Surrogate-model predictions

* Pmmn RuB2(110) on R3c BiFeO3(11-20): ML-r2SCAN+rVV10 (remark: this method failed a lab check: work of separation) work of separation W_sep 2.4 J/m2
* BaI2 (100) (Pnma)/Bi2SiO5 (100) (Cmc2_1): ML-r2SCAN+rVV10 work of separation W_sep 0.8 J/m2
* Co (100) (Fm-3m)/LuNbO4 (110) (C2/c): ML-r2SCAN+rVV10 (remark: this method failed a lab check: work of separation) work of separation W_sep 1 J/m2
* LiAlGe (110) (F-43m)/K3OI (110) (Pm-3m): ML-r2SCAN+rVV10 work of separation W_sep 0.5 J/m2
* Tm (10-10) (P6_3/mmc)/Sr (0001) (P6_3/mmc): ML-r2SCAN+rVV10 work of separation W_sep 1.4 J/m2
* Rh (110) (Fm-3m)/CaCrO4 (100) (I4_1/amd): ML-r2SCAN+rVV10 (remark: this method failed a lab check: work of separation) work of separation W_sep 1.3 J/m2
* Nb3Te4 (10-10) (P6_3/m)/TeO3 (01-12) (R-3c): ML-r2SCAN+rVV10 (remark: this method failed a lab check: work of separation) work of separation W_sep 3.4 J/m2
* CaTiO3 (001) with a Ba (110) overlayer: ML-r2SCAN+rVV10 (remark: this method failed a lab check: a work of adhesion's change between two substrates) work of separation W_sep 1.1 J/m2
* Pm-3m HoTl(110) on R-3 ZnSnF6(01-12): ML-r2SCAN+rVV10 (remark: this method failed a lab check: work of separation) work of separation W_sep 2.8 J/m2
* Cu2SiSe3 (010) (Cc)/SrTiO3 (110) (Pm-3m): ML-r2SCAN+rVV10 work of separation W_sep 1.3 J/m2
* Zr3Ge (100) (P4_2/n)/SrO (100) (Fm-3m): ML-r2SCAN+rVV10 (remark: this method failed a lab check: work of separation) work of separation W_sep 1.4 J/m2
* P-31m CdAs2O6(10-11) on P42/mnm SnO2(100): ML-r2SCAN+rVV10 work of separation W_sep 1.2 J/m2